| crystal | space group | functional | interband ε2 (1 eV) |
|---|---|---|---|
| Ag3Ir | Cmmm | ML-r2SCAN | 41.3 |
| VMnCrPt | Pmmm | ML-r2SCAN | 22.1 |
| Mg6SiGe2 | P-62m | ML-r2SCAN | 2.96 |
| Au2IrGe | C2 | ML-r2SCAN | 31.5 |